Surrogate-model predictions

Within ML-HSE06, Cl in place of one S atom next to interstitial Na in bulk 2H-MoS2 is found to have a binding energy (positive if they attract) (between neutral defects) of 0.08 eV.
The B_Hf-H_i pair in baddeleyite-type HfO2 was studied in estimated HSE06, where its association energy for B_Hf(-1) + H_i(+1) → B_Hf–H_i(0) equals 1.39 eV.
The first-neighbour pair formed by the Zn_Ga substitutional defect and the Y-on-Ga substitution in monoclinic Ga2O3 was studied in surrogate HSE06, where its binding energy (positive if they attract) (Fermi level at mid-gap) equals 0.07 eV.
Sn on Ga's site next to Y on Ga's site in wurtzite GaN (P63mc) was studied in ML-HSE06, where its association energy for Sn_Ga(+1) + Y_Ga(0) → Sn_Ga–Y_Ga(+1) equals -0.03 eV.
The Si vacancy and the N_i defect side by side in alpha-quartz SiO2 (P3221) was studied in ML-predicted HSE06, where its complex binding energy, v_Si(0) + N_i(0) → v_Si–N_i(0) equals 4.11 eV.
A complex of a N atom occupying a Si site and a P atom occupying a C site in 4H-SiC was studied in ML-predicted HSE06, where its binding energy (attraction positive) for N_Si(-1) + P_C(+1) → N_Si–P_C(0) equals 2.16 eV.
Within ML-HSE06, substitutional N on the C sublattice next to a Ni_i interstitial in diamond is found to have a binding energy (positive if they attract) (N_C(-1) + Ni_i(0) → N_C–Ni_i(-1)) of 2.32 eV.
F on Se's site next to interstitial H in 2H-WSe2 (P63/mmc) was studied in surrogate HSE06, where its complex binding energy with E_F at mid-gap equals 0.43 eV.
Interstitial Cl next to interstitial Ni in Si-I was studied in surrogate HSE06, where its fixed-charge binding energy (q = +1) equals 0.27 eV.
Re on Al's site next to interstitial Li in wurtzite AlN was studied in estimated HSE06, where its charge-neutral pair binding energy equals 2.21 eV.
Within estimated HSE06, a complex of hafnium at an oxygen site and the oxygen vacancy in HfZrO4 (Pc) (an ordered alloy) is found to have a binding energy (positive if they attract) (Hf_O(+2) + v_O(+2) → Hf_O–v_O(+4)) of 0.82 eV.
A nearest-neighbor pair of zirconium in place of one indium atom and iodine replacing a phosphorus atom in zinc-blende InP (F-43m) was studied in ML-estimated HSE06, where its energy lowering upon pairing, I_P(0) + Zr_In(+1) → I_P–Zr_In(+1) equals 0.21 eV.
Within surrogate HSE06, the first-neighbour pair formed by Ga substituting for Al and C occupying one O site in θ-Al2O3 (C2/m) is found to have a binding energy (positive if they attract) (C_O(+3) + Ga_Al(0) → C_O–Ga_Al(+3)) of 0.19 eV.